Predictions of a model fitted to DFT (not simulated directly)

| Crystal | Symmetry | Theory | B_0 [GPa] |
|---|---|---|---|
| Ba2Al2O5 | Pmna, No. 53 | ML-r2SCAN | 86 |